# Approximate values from a learned model

tetragonal Co<sub>2</sub>La<sub>4</sub>Rh (space group #122) by ML-DFT (r2SCAN) → predicted energy band gap 0.00 eV
K2NaBiO4 (space group P2/c) by ML-r²SCAN+rVV10 → predicted energy band gap 1.72 eV
orthorhombic Cr<sub>2</sub>NZn (space group #63) by ML-DFT (r2SCAN) → predicted energy band gap 0.00 eV
rhombohedral Ca<sub>4</sub>Cu<sub>4</sub>HfMnS<sub>10</sub> (space group #146) by ML-DFT (r2SCAN) → predicted energy band gap 1.56 eV
cubic AsFe<sub>3</sub> (space group #225) by ML-DFT (r2SCAN) → predicted energy band gap 0.00 eV
trigonal Ba<sub>7</sub>In<sub>24</sub>Ni<sub>8</sub> (space group #164) by ML-DFT (r2SCAN) → predicted energy band gap 0.00 eV
Sc4Ni2RhCu (space group R-3m) by ML-DFT (r2SCAN) → predicted energy band gap 0.00 eV
trigonal As<sub>4</sub>Ni<sub>3</sub>Ti<sub>2</sub> (space group #164) by ML-r²SCAN+rVV10 → predicted energy band gap 0.00 eV